Throughout this document, values are a machine-learned model's estimates of what the named functional would produce, not calculations or measurements. Some random noise has been added.

As for a vacancy with two Mg and two P on neighbouring lattice sites in Si, the overall cluster binding energy (all species neutral, positive when more stable than the fully separated parts) with ML-HSE06 comes out at 6.94 eV.
ML-HSE06 predicts the total neutral-cluster binding energy for a vacancy with two Te and two Bi on neighbouring lattice sites in silicon to be 9.0 eV.
The ML-HSE06 functional places the interstitial detachment energy (cost of moving the added interstitial far from the cluster, all species neutral) for interstitial Li bound to the Te2V complex in Si (Fd-3m) at 0.9 eV.
Estimated cumulative binding energy for the vacancy-centred Si2Bi2V cluster in Ge (Fd-3m) (remark: all defects neutral) (ML-HSE06): about 3.32 eV.
For the binding energy of a pair of adjacent defects in Ge comprising the Cl_i defect and Cu at a site normally held by Ge (remark: all defects neutral), ML-HSE06 yields about 0.9 eV.
If ML-HSE06 is used for the nearest-neighbour pair of Pd on the Ge sublattice and an extra Zn atom between lattice sites in germanium, the resulting neutral-state binding energy is 2.66 eV.
For the defect binding energy (pair and separate parts all uncharged, positive means bound) for a complex of the Hf interstitial and substitutional Cu on the Si site at nearest-neighbour separation in Si, the ML-HSE06 value is 2.6 eV.
Next is the defect in silicon made by adding the F interstitial to the dopant-decorated vacancy Mg4V, where ML-HSE06 puts the incremental binding energy (separate cluster and interstitial minus the combined complex, all neutral) at about 4.5 eV.
Next is one W atom in an interstitial position and La on the Si sublattice in adjacent positions in the SiGe (F-43m) lattice, where ML-HSE06 puts the complex binding energy (sum of the two neutral formation energies minus that of the neutral pair) at 2.2 eV.
As for a single S interstitial in the first coordination shell of interstitial Hf in germanium, the binding energy (drop in energy from two distant neutral defects to one neutral pair) with ML-HSE06 comes out at 1.66 eV.
Next is silicon with Li at an interstitial site sitting right next to one W atom in place of a host Si atom, where ML-HSE06 puts the pair binding energy (energy of the isolated neutral defects minus that of the neutral pair) at about 1.80 eV.
